SnY [Pnma]
functional: ML-DFT (r2SCAN)
bulk modulus: 71 GPa